According to ML-r²SCAN+rVV10, ZnAl$_{2}$O$_{4}$(110)/LiBr(100) (remark: this method failed a lab check) has an ideal work of separation (W$_{sep}$) of 0.7 J/m2.
According to ML-r²SCAN+rVV10, PdSb$_{2}$(100)/ZnGa$_{2}$O$_{4}$(111) (remark: this method failed a lab check) has an ideal work of separation (W$_{sep}$) of 1.6 J/m2.
According to ML-r²SCAN+rVV10, Pnma Ca2GeO4(101) on P63mc ZnO(10-10) (remark: this method failed a lab check) has an ideal work of separation (W$_{sep}$) of 1.5 J/m2.
At the ML-r²SCAN+rVV10 level, LaGa$_{2}$(10-11)/LaInO$_{3}$(001) (remark: this method failed a lab check) shows an ideal work of separation (W$_{sep}$) of 1.9 J/m2.
At the ML-r²SCAN+rVV10 level, P-421m BaSe3(100) on I-42d ZnSiAs2(100) (remark: this method failed a lab check) shows an ideal work of separation (W$_{sep}$) of 0.9 J/m2.
At the ML-r²SCAN+rVV10 level, ScRh$_{3}$(100)/AlAs(110) (remark: this method failed a lab check) shows an ideal work of separation (W$_{sep}$) of 3.2 J/m2.
At the ML-r²SCAN+rVV10 level, BiS$_{2}$(10-1)/BaB$_{2}$O$_{4}$(11-20) (remark: this method failed a lab check) shows an ideal work of separation (W$_{sep}$) of 0.8 J/m2.
According to ML-r²SCAN+rVV10, ThRh$_{3}$(100)/SrTiO$_{3}$(100) (remark: this method failed a lab check) has an ideal work of separation (W$_{sep}$) of 2.9 J/m2.
According to ML-r²SCAN+rVV10, F-43m SiC(110) on Pm-3m Ni3Si(100) (remark: this method failed a lab check) has an ideal work of separation (W$_{sep}$) of 4.4 J/m2.
According to ML-r²SCAN+rVV10, DyCl$_{3}$(001)/PrHg(100) (remark: this method failed a lab check) has an ideal work of separation (W$_{sep}$) of 1.1 J/m2.
According to ML-r²SCAN+rVV10, Cmc21 Si2N2O(110) on Fm-3m BaS(100) (remark: this method failed a lab check) has an ideal work of separation (W$_{sep}$) of 1.2 J/m2.
According to ML-r²SCAN+rVV10, ScTaO$_{4}$(110)/Sb$_{2}$S$_{3}$(101), lattice match 2 (remark: this method failed a lab check) has an ideal work of separation (W$_{sep}$) of 0.5 J/m2.
According to ML-r²SCAN+rVV10, Im-3m W(110) on Pn-3m Cu2O(111) (remark: this method failed a lab check) has an ideal work of separation (W$_{sep}$) of 3.5 J/m2.
At the ML-r²SCAN+rVV10 level, R-3m CaCN2(01-12) on Pnma CaSc2O4(001) (remark: this method failed a lab check) shows an ideal work of separation (W$_{sep}$) of 1.1 J/m2.
At the ML-r²SCAN+rVV10 level, LaSb(100)/Cu(100), lattice match 2 (remark: this method failed a lab check) shows an ideal work of separation (W$_{sep}$) of 1.8 J/m2.
According to ML-r²SCAN+rVV10, TiPtGe(110)/Ir$_{4}$Si$_{5}$(001) (remark: this method failed a lab check) has an ideal work of separation (W$_{sep}$) of 3.3 J/m2.